# ML estimates for materials that may not exist

SrZrTeO6 (space group Pmma), at 300 K
functional: ML-DFT-r2SCAN
κL (isotopically pure): 4 W/m-K

V2Fe4NiSnO13 (space group P1), at 300 K
functional: ML-r2SCAN+U
κL (isotopically pure): 6 W/m-K

ZnTeSe (space group P213)
functional: ML-DFT-r2SCAN
mean κ_lat at 300 K with no phonon–isotope scattering (r2SCAN phonon BTE): 0.9 W/m-K

Bi4Nb2O11 (space group P-1), at 300 K
functional: ML-DFT-r2SCAN
κL (isotopically pure): 1.3 W/m-K

GaTe3 (space group P-1), temperature: 300
functional: ML-r2SCAN+rVV10
mean κ_lat at 300 K with no phonon–isotope scattering (r2SCAN phonon BTE): 1.2 W/m-K

CsTlAgRhF6 (space group P-1), at 300 K
functional: ML-DFT-r2SCAN
κL (isotopically pure): 0.5 W/m-K

Rb2KP (space group F-43m)
functional: ML-DFT-r2SCAN
mean κ_lat at 300 K with no phonon–isotope scattering (r2SCAN phonon BTE): 0.8 W/m-K

CuHfO3 (space group Cmce), at 300 K
functional: ML-DFT-r2SCAN
κL (isotopically pure): 10 W/m-K

Ag2BaSiTe4 (space group I-4), at 300 K
functional: ML-r2SCAN+rVV10
κL (isotopically pure): 0.3 W/m-K

BaCuTaTe4 (space group I222), at 300 K
functional: ML-DFT-r2SCAN
κL (isotopically pure): 0.6 W/m-K

TlLiCd2Si4O12 (space group C2/m), at 300 K
functional: ML-r2SCAN+U
κL (isotopically pure): 3.1 W/m-K

SnSeS (space group Pmm2), at 300 K
functional: ML-r2SCAN+rVV10
κL (isotopically pure): 9 W/m-K

Ba3Te2Se (space group P-3m1), at 300 K
functional: ML-r2SCAN+rVV10
κL (isotopically pure): 5 W/m-K

Y2TeH30C33 (space group R-3), temperature: 300
functional: ML-DFT-r2SCAN
mean κ_lat at 300 K with no phonon–isotope scattering (r2SCAN phonon BTE): 1.8 W/m-K

ZrAuIn (space group F-43m), at 300 K
functional: ML-DFT-r2SCAN
κL (isotopically pure): 13 W/m-K

BOF (space group Pnma), at 300 K
functional: ML-r2SCAN+rVV10
κL (isotopically pure): 5 W/m-K